According to ML-DFT-r2SCAN, La₄IrP₂F₂ (R3̄m, No. 166) has a bulk modulus of 79 GPa.

According to ML-DFT-r2SCAN, MgSi₂C₂ (P6̄m2, No. 187) has a bulk modulus of 158 GPa.

At the ML-DFT-r2SCAN level, SrYRuO₆ (P312, No. 149) shows a bulk modulus of 87 GPa.

At the ML-r²SCAN+rVV10 level, YZr (Fm3̄m, No. 225) shows a bulk modulus of 59 GPa.